Estimates for ideal, clean interfaces

Q: What does ML-predicted r2SCAN+rVV10 give for cubic ZrOS(100) with a cubic TlBr(110) overlayer?
A: The work of separation per unit area is 1.22 J m⁻².

Q: What does ML-predicted r2SCAN+rVV10 give for orthorhombic CaTi2O4(001) with an orthorhombic Ru2Si(010) overlayer?
A: The work of separation per unit area is 2.26 J m⁻².

Q: What does ML-predicted r2SCAN+rVV10 give for P6/mmm YCu5(10-10) on P-3m1 BaMg2Sb2(0001) (remark: this method failed a lab check: work of separation)?
A: The work of separation per unit area is 1.48 J m⁻².

Task: estimate the ML-predicted r2SCAN+rVV10 result for Im-3m Mo(100) on I4/mmm SrGa4(103).
Answer: work of separation per unit area 3.16 J m⁻²

Q: What does ML-predicted r2SCAN+rVV10 give for Fm-3m NiSi2(110) on Fm-3m MnS(100) (remark: this method failed a lab check: work of separation)?
A: The work of separation per unit area is 0.8 J m⁻².

Q: What does ML-predicted r2SCAN+rVV10 give for the Na(110)/Mo2B(101) interface (remark: this method has passed no lab check, and failed one on pairs that react)?
A: The interface separation energy is 1.46 J m⁻².

Q: What does ML-predicted r2SCAN+rVV10 give for tetragonal BaTiO3(100) with a tetragonal Zn3P2(001) overlayer?
A: The work of separation per unit area is 0.98 J m⁻².

Q: What does ML-predicted r2SCAN+rVV10 give for tetragonal InGaSb2(100) [zincblende (110)] with an α-Pt2Si(112) overlayer (remark: this method failed a lab check: work of separation)?
A: The work of separation per unit area is 1.6 J m⁻².

Q: What does ML-predicted r2SCAN+rVV10 give for orthorhombic Sr2Si(010) with a cubic LuMg(110) overlayer (remark: this method failed a lab check: work of separation)?
A: The work of separation per unit area is 1.47 J m⁻².

Task: estimate the ML-predicted r2SCAN+rVV10 result for I4/mmm MoSi2(001) on I4/m Nb4N5(001).
Answer: work of separation per unit area 3.31 J m⁻²

Q: What does ML-predicted r2SCAN+rVV10 give for tetragonal Mo3B2(110) with a hexagonal Pm(0001) overlayer?
A: The work of separation per unit area is 3.84 J m⁻².

Task: estimate the ML-predicted r2SCAN+rVV10 result for orthorhombic PtSi(101) with a tetragonal NbP(103) overlayer.
Answer: work of separation per unit area 2.18 J m⁻²

Q: What does ML-predicted r2SCAN+rVV10 give for hexagonal Ru(10-10) with an orthorhombic YGe(001) overlayer?
A: The work of separation per unit area is 3.38 J m⁻².

Task: estimate the ML-predicted r2SCAN+rVV10 result for bcc Ta(100) with a cubic SrPd2(111) overlayer.
Answer: work of separation per unit area 2.82 J m⁻²

Task: estimate the ML-predicted r2SCAN+rVV10 result for cubic CoSi2(111) with a rhombohedral B13C2(0001) overlayer.
Answer: work of separation per unit area 3.28 J m⁻²

Q: What does ML-predicted r2SCAN+rVV10 give for cubic CaO(100) with a monoclinic ZnWO4(010) overlayer?
A: The work of separation per unit area is 1.05 J m⁻².